Surrogate-model predictions for materials that may not exist (not first-principles results).

Task: estimate the ML-r²SCAN+U and HSE06 result for NbCr3CoPd3F23 in P21.
Answer: electronic dielectric constant 2.8